## amorphous S86Ge14
an ML model of a learned potential results
density: 2.17 g/cm³

## monolayer SnSe2 on 1T-TaSe2
ML-r²SCAN+rVV10 results
unrelaxed work of separation: 0.25 J/m²

## Na0.5Ag0.5TaO3/LaGaO3 (substrate: LaAlO3(001))
an ML model of a dielectric-dependent hybrid + SOC results
remark: this method failed a lab check
electron barrier from the first layer into the second: 1.74 eV

## film of Mo(110) on NaTaO3(120)
ML-r²SCAN+rVV10 with HSE06 band edges results
electron barrier: 0.08 eV